{"compound": "OsAsS", "space_group": "P21/c", "method": "ML-r²SCAN shifted to the HSE06 gap", "birefringence Δn at long wavelengths": 0.163}
{"compound": "KAlP2S6", "space_group": "C2, no. 5", "method": "ML-r²SCAN+rVV10 and r²SCAN", "maximum longitudinal piezoelectric coefficient e_33* [C m⁻²]": 0.12}
{"compound": "CuAlSb2", "space_group": "Fm-3m", "system": "neutral Sb vacancy", "method": "ML-r²SCAN", "change in net magnetic moment per vacancy [Bohr magnetons]": -0.004}
{"compound": "MgPd (110) [Pm-3m]/BaTe3 (001) [P-42_1m] stack", "method": "ML-r²SCAN+rVV10", "interface dipole Δ [eV]": -0.77}
{"compound": "AgMoO3", "space_group": "Pm-3m, no. 221", "method": "ML-HSE06", "predicted E_gap with SO coupling [eV]": 0.01}
{"compound": "Au2AsSe3", "space_group": "Imm2, no. 44", "method": "ML-r²SCAN+rVV10", "elastic constant C66 [GPa]": 6.0}
{"compound": "amorphous aluminum zirconium hafnium oxide (Zr/(Al+Zr+Hf) = 0.25, Hf/(Al+Zr+Hf) = 0.2)", "method": "ML-r²SCAN with HSE06's shift", "remark": "a learned potential made the glass; this method failed a lab check", "n(633 nm)": 1.921}
{"compound": "NaLiV2Ni2O8", "space_group": "R-3, no. 148", "method": "ML-r²SCAN+U", "basal-plane hole effective mass [m_e]": 3.9}
{"compound": "In2Ge2O7", "space_group": "P4_32_12, no. 96", "system": "neutral In vacancy defect, at the In-rich extreme", "method": "ML-r²SCAN", "total magnetic moment change ΔM [Bohr magnetons]": 1.01}
{"compound": "Fe9RuGa2", "space_group": "P4/mmm, no. 123", "method": "ML-r²SCAN", "total DOS at the Fermi energy [per eV per atom]": 0.530}
{"compound": "YCdAsO", "space_group": "P4/nmm, no. 129", "method": "ML-r²SCAN shifted to the HSE06 gap", "birefringence Δn at long wavelengths": 0.129}
{"compound": "CeMgSn2", "space_group": "I-42m, no. 121", "method": "ML-r²SCAN", "minimum unscreened plasma energy over polarizations [eV]": 1.18}
{"compound": "Ca3Ir2Ba2Pt4", "space_group": "P-3m1, no. 164", "method": "ML-r²SCAN+rVV10", "ratio of absorption cross-section to particle volume for a small sphere suspended in water at wavelengths of 700 to 1350 nm [μm²/μm³]": 6.09}
{"compound": "GaAlP2", "space_group": "R3m, no. 160", "system": "neutral P vacancy defect, at the P-rich extreme", "method": "ML-r²SCAN+rVV10", "formation energy before geometry optimization [eV]": 4.54}
{"compound": "Li2TmUN4", "space_group": "I-4m2, no. 119", "method": "ML-r²SCAN", "n-type DOS effective mass [m_e]": 14.0}
{"compound": "LiGa2PN4", "space_group": "I-42m", "method": "ML-r²SCAN shifted to the HSE06 gap", "birefringence Δn at long wavelengths": 0.0271}
{"compound": "amorphous Al36B24Si21Ge19 oxide", "method": "ML-r²SCAN with HSE06's shift", "remark": "a learned potential made the glass; this method failed a lab check", "n(633 nm)": 1.566}
{"compound": "PrIrAsO", "space_group": "P4/nmm, no. 129", "method": "ML-r²SCAN", "interband ε_2 at 1.25 eV": 3.92}
{"compound": "Ac2Sn3Se6S3", "space_group": "R-3m", "method": "ML-r²SCAN+rVV10 and r²SCAN", "ω_LO,max [cm-1]": 315}
{"compound": "Cs2MnTa2O6Br2", "space_group": "Cmm2, no. 35", "method": "ML-r²SCAN+U and HSE06", "ionic contribution to the dielectric constant": 10.6}
{"compound": "CaLa2Se3", "space_group": "C2/m, no. 12", "method": "ML-r²SCAN+rVV10", "optical reflectivity R at 550 nm [%]": 11.6}
{"compound": "Ca2CoCu", "space_group": "R3m, no. 160", "method": "ML-r²SCAN+rVV10", "solar-weighted absorptance of an optically thick sample [%]": 41.2}
{"compound": "MoTe2 (001) [P2_1/m]/SrNiF6 (11-20) [R-3m] stack", "method": "ML-r²SCAN+rVV10", "shortest interatomic distance across the interface [Å]": 2.80}
{"compound": "BiPO3", "space_group": "P21/c", "method": "ML-r²SCAN+rVV10 and r²SCAN", "Frohlich coupling strength for holes": 3.09}